These calculated values have been blurred a little, so none is exact

HfZrO4 (Pc), Al substituting for Zr neighboring Al substituting for Zr, an ordered alloy by approximate HSE06 => binding energy for Al_Zr (q = -1) + Al_Zr (q = -1) -> (Al_Zr-Al_Zr) (q = -2) (energy released on pairing) 0.02 eV
cubic diamond (C), substitutional N impurity neighboring a H interstitial by approximate HSE06 => binding energy for N_C (q = 0) + H_i (q = 0) -> (N_C-H_i) (q = 0) (energy released on pairing) 3.98 eV
ferroelectric orthorhombic HfO2, N substituting for O neighboring a H interstitial by approximate HSE06 => binding energy for N_O (q = -1) + H_i (q = -1) -> (N_O-H_i) (q = -2) (energy released on pairing) 0.3 eV
Ge-I, substitutional C impurity neighboring a Li interstitial by approximate HSE06 => binding energy for Fermi energy at the conduction band edge (energy released on pairing) -0.35 eV
beta-Ga2O3 (C2/m), Al substituting for Ga neighboring an O interstitial by approximate HSE06 (remark: the host may rearrange around Al_Ga–O_i(+2)) => binding energy for Al_Ga (q = 0) + O_i (q = +1) + h⁺ -> (Al_Ga-O_i) (q = +2) (energy released on pairing) 0.2 eV
rutile GeO2 (P4_2/mnm), Sb substituting for Ge neighboring Sb substituting for Ge by approximate HSE06 => binding energy for Sb_Ge (q = +1) + Sb_Ge (q = +1) -> (Sb_Ge-Sb_Ge) (q = +2) (energy released on pairing) -0.7 eV
wurtzite GaN (P63mc), As on N's site next to Si on Ga's site by approximate HSE06 => binding energy for As_N (q = 0) + Si_Ga (q = +1) -> (As_N-Si_Ga) (q = +1) (energy released on pairing) -0.26 eV
bixbyite In2O3 (Ia-3), Zr substituting for In neighboring a H interstitial by approximate HSE06 => binding energy for neutral pair from neutral constituents (energy released on pairing) 0.11 eV
quartz (SiO2) (P3_221), Al substituting for Si neighboring a Li interstitial by approximate HSE06 => binding energy for neutral pair from neutral constituents (energy released on pairing) 7.39 eV
cuprite Cu2O, Cl substituting for O neighboring a H interstitial by approximate HSE06 (remark: the host may rearrange around Cl_O(-1); the host may rearrange around H_i(-1)) => binding energy for Cl_O (q = -1) + H_i (q = -1) -> (Cl_O-H_i) (q = -2) (energy released on pairing) 0.63 eV
4H-SiC, Mg substituting for Si neighboring a C interstitial by approximate HSE06 (remark: Mg_Si–C_i(+2) can rearrange into a lower defect; Mg_Si–C_i can rearrange into a lower defect) => binding energy for Mg_Si (q = 0) + C_i (q = +2) -> (Mg_Si-C_i) (q = +2) (energy released on pairing) 2.75 eV
alpha-Al2O3, Hf substituting for Al neighboring an O monovacancy by approximate HSE06 => binding energy for Hf_Al (q = +1) + V_O (q = +1) -> (Hf_Al-V_O) (q = +2) (energy released on pairing) -0.34 eV
CuAu-I ordered InGaAs2 (P-4m2), Si substituting for Ga neighboring an In monovacancy, an ordered alloy by approximate HSE06 (remark: Si_Ga–v_In can rearrange into a lower defect; v_In can rearrange into a lower defect) => binding energy for neutral pair from neutral constituents (energy released on pairing) 0.69 eV
wurtzite AlN, O substituting for N neighboring Ti substituting for Al by approximate HSE06 => binding energy for Fermi energy at the valence band edge (energy released on pairing) -0.61 eV
MgO (Fm-3m), Li substituting for Mg neighboring N substituting for O by approximate HSE06 => binding energy for Li_Mg (q = 0) + N_O (q = +3) -> (Li_Mg-N_O) (q = +3) (energy released on pairing) 3.49 eV
2H-WSe2 (P6_3/mmc), Cl substituting for Se neighboring Re substituting for W by approximate HSE06 (remark: the donor level of Re_W is probably too deep) => binding energy for Cl_Se (q = +1) + Re_W (q = +1) -> (Cl_Se-Re_W) (q = +2) (energy released on pairing) -0.76 eV
baddeleyite (ZrO2), Sc substituting for Zr neighboring a H interstitial by approximate HSE06 => binding energy for Sc_Zr (q = -1) + H_i (q = +1) -> (Sc_Zr-H_i) (q = 0) (energy released on pairing) 0.4 eV
diamond cubic Si (Fd-3m), substitutional Bi impurity neighboring a substitutional In impurity by approximate HSE06 => binding energy for Bi_Si (q = +1) + In_Si (q = -1) -> (Bi_Si-In_Si) (q = 0) (energy released on pairing) 0.58 eV
hexagonal La2O3 (P-3m1), Sr substituting for La neighboring Sr substituting for La by approximate HSE06 (remark: the host may rearrange around Sr_La–Sr_La(+1); a lower state of Sr_La–Sr_La(+1) may be missing; the host may rearrange around Sr_La(+1)) => binding energy for Sr_La (q = 0) + Sr_La (q = +1) -> (Sr_La-Sr_La) (q = +1) (energy released on pairing) 1.46 eV
bixbyite Sc2O3, Al substituting for Sc neighboring Mg substituting for Sc by approximate HSE06 => binding energy for Fermi energy at mid-gap (energy released on pairing) 0.15 eV
wurtzite ZnO (P6_3mc), Cu substituting for Zn neighboring a Zn monovacancy by approximate HSE06 => binding energy for Cu_Zn (q = 0) + V_Zn (q = +1) -> (Cu_Zn-V_Zn) (q = +1) (energy released on pairing) 0.35 eV
β-Si3N4, O substituting for N neighboring O substituting for N by approximate HSE06 (remark: the host may rearrange around O_N(-1)) => binding energy for O_N (q = -1) + O_N (q = +1) -> (O_N-O_N) (q = 0) (energy released on pairing) 0.92 eV
hafnon (HfSiO4), F substituting for O neighboring a Si monovacancy by approximate HSE06 (remark: F_O–v_Si can rearrange into a lower defect; v_Si(-4) may not be converged; v_Si can rearrange into a lower defect) => binding energy for Fermi energy at mid-gap (energy released on pairing) 3.58 eV
ZB InP, Be substituting for In neighboring a P monovacancy by approximate HSE06 => binding energy for neutral pair from neutral constituents (energy released on pairing) 1.75 eV
Si2N2O (Cmc2_1), B substituting for Si neighboring an O monovacancy by approximate HSE06 => binding energy for B_Si (q = -1) + V_O (q = 0) -> (B_Si-V_O) (q = -1) (energy released on pairing) -0.01 eV
zinc-blende GaP, Si substituting for Ga neighboring Zn substituting for Ga by approximate HSE06 => binding energy for neutral pair from neutral constituents (energy released on pairing) 3.03 eV
zinc-blende GaAs, Ga antisite on the As site neighboring Mg substituting for Ga by approximate HSE06 => binding energy for Fermi energy at the conduction band edge (energy released on pairing) -0.94 eV
zinc-blende SiGe, P substituting for Si neighboring a H interstitial, an ordered alloy by approximate HSE06 (remark: P_Si(+1) can rearrange into a lower defect) => binding energy for Fermi energy at the conduction band edge (energy released on pairing) 0.63 eV
InGaZnO4 (P2/m), F substituting for O neighboring a F interstitial, an ordered alloy by approximate HSE06 (remark: F_i can rearrange into a lower defect) => binding energy for Fermi energy at the valence band edge (energy released on pairing) -0.19 eV
tetragonal rutile SnO2, Ga substituting for Sn neighboring Nb substituting for Sn by approximate HSE06 => binding energy for Ga_Sn (q = -1) + Nb_Sn (q = +1) -> (Ga_Sn-Nb_Sn) (q = 0) (energy released on pairing) 0.14 eV
cubic Y2O3, Al substituting for Y neighboring Ge substituting for Y by approximate HSE06 => binding energy for Al_Y (q = 0) + Ge_Y (q = -1) -> (Al_Y-Ge_Y) (q = -1) (energy released on pairing) 0.68 eV
rhombohedral LaAlO3, Mg substituting for Al neighboring a La monovacancy by approximate HSE06 => binding energy for Fermi energy at mid-gap (energy released on pairing) -0.23 eV